* K<sub>3</sub>GaTe<sub>3</sub> in P31m, No. 157: ML-r2SCAN energy of formation -1.01 eV/atom
* trigonal MgBr<sub>2</sub> (0001)/tetragonal GeO<sub>2</sub> (101) junction: ML-r²SCAN+rVV10 with HSE06 band edges valence offset (film less substrate) 0.68 eV
* NaYZnCl<sub>6</sub> in P-31c, No. 163, (11-24) face: ML-r²SCAN+rVV10 ionization energy 7.77 eV
* LiErS<sub>2</sub> in R-3m, No. 166, Li–Er exchange defect, charge: 0: ML-r2SCAN energy to exchange two nearby atoms 1.04 eV